Estimates, from a fitted model

Columns: ML-estimated electronic dielectric constant; ML-estimated shear modulus [GPa]; ML-estimated bulk modulus K [GPa]; ML-estimated mean atomic volume [Å³]; ML-estimated bandgap [electronvolts]
Ni0.828V0.092O = 5.1 83 190 9.5 3.05
TbLi2SbTeSe3 = 9.6 21.0 40 25 0.95
In3.5Ga1.5S7 = 5.8 20.4 48 23 2.42
CdY2O4 = 3.74 51 140 14.9 4.18
HfNbNaO5 = 4.00 55 110 13.0 3.89
Y2WTe3O12 = 4.59 37.5 75 13.8 3.54
Ge2Bi2S4Se = 13.5 21.5 41 24 1.06
BaEr2Si3Bi2O13 = 3.87 53 100 13.7 3.62
In2Ti1.7Hf0.3O7 (space group Fd-3m) = 5.2 89 210 11.3 3.49
MgZr3O7 = 4.23 89 170 11.7 5.24
CuSiAgHgTe4 = 11.3 17.3 48 29 0.80
GeC = 7.3 164 200 11.9 2.58
In0.52Ga0.48N = 5.8 80 160 13.3 1.80
CoSi4FeO10 = 2.67 45.1 110 12.2 3.83
WCuS4 = 8.2 18.2 31 21 1.42
NaCd2I5 = 4.22 6.4 14 38 3.12
FeTm2Ho2S7 = 6.6 35.5 78 21 1.24
Al0.56In0.03Ga0.41N0.9O0.1 = 4.39 107 190 11.1 4.18
PbRuS3 = 14.2 32.6 76 19.5 0.48